Compound	Symmetry	System	Theory	Remark	Result
Ba2Rh3	Cmce	interchange of one Ba atom and one Rh atom, charge: 0	ML-r2SCAN meta-GGA	-	defect formation energy E_form of a closely spaced antisite pair 3.14 eV
amorphous As25Ga9Ge11Se55	-	-	ML-r²SCAN+D3	a learned potential made the glass	estimated band gap excluding tail states 1.65 eV
TiTaN3	Pcca	-	ML-r2SCAN meta-GGA	without LO-TO splitting	highest optical phonon frequency at Γ 875 cm⁻¹
InAs(001) covered by YB2	-	-	ML-r²SCAN with HSE06 band edges	this method failed a lab check	n-type barrier height -0.54 eV